{"compound": "a-La0.6Si0.4O1.46N0.16/Ge interface", "method": "ML-r²SCAN with hybrid band edges", "remark": "a learned potential made the glass; this method failed a lab check", "electron barrier [eV]": 3.0}
{"compound": "a-Ga2O3/monolayer MoSe2 interface", "method": "ML-r²SCAN with hybrid band edges", "remark": "a learned potential made the glass; this method failed a lab check", "electron barrier [eV]": -0.3}
{"compound": "a-Hf0.7Lu0.3O1.85/monolayer WSe2 interface", "method": "ML-r²SCAN with hybrid band edges", "remark": "a learned potential made the glass; this method failed a lab check", "electron barrier [eV]": 1.9}
{"compound": "a-V2Si2O9/GaN interface", "method": "ML-r²SCAN with hybrid band edges", "remark": "a learned potential made the glass; this method failed a lab check", "electron barrier [eV]": 1.4}
{"compound": "a-Si0.9Nb0.1O1.76N0.2/4H-SiC interface", "method": "ML-r²SCAN with hybrid band edges", "remark": "a learned potential made the glass; this method failed a lab check", "electron barrier [eV]": 1.8}
{"compound": "a-Si0.9Sc0.1O1.95/monolayer MoS2 interface", "method": "ML-r²SCAN with hybrid band edges", "remark": "a learned potential made the glass; this method failed a lab check", "electron barrier [eV]": 3.1}
{"compound": "a-Zn0.8Ta0.2O1.3/GaN interface", "method": "ML-r²SCAN with hybrid band edges", "remark": "a learned potential made the glass; this method failed a lab check", "electron barrier [eV]": 0.3}
{"compound": "a-Ta0.6Ga0.4O2.1/4H-SiC interface", "method": "ML-r²SCAN with hybrid band edges", "remark": "a learned potential made the glass; this method failed a lab check", "electron barrier [eV]": 0.5}